# A fitted model's guesses for known or invented materials (not calculations)

an Au3Pt gate electrode on HfO2, interfacial oxygen 7 nm⁻² was studied in ML-r²SCAN (remark: a learned potential made the glass; this method failed a lab check), where its effective work function equals 6.40 eV. Within ML-r²SCAN, a Sr3Hf gate electrode on Al2O3, interfacial oxygen 2 nm⁻² (remark: a learned potential made the glass; this method failed a lab check) is found to have an effective work function of 3.20 eV. a crystalline Nb3ScN4 gate electrode on ZrO2, interfacial oxygen 7 nm⁻² was studied in ML-r²SCAN (remark: a learned potential made the glass; this method failed a lab check), where its effective work function equals 4.76 eV. a Re3Pd gate electrode on Al2O3 was studied in ML-r²SCAN (remark: a learned potential made the glass; this method failed a lab check), where its effective work function equals 4.47 eV.